Crystal & Symmetry & Method & ion-clamped dielectric constant \\
\hline
Ag$_3$AuO$_2$ & No. 166 & ML-r²SCAN & 6.86 \\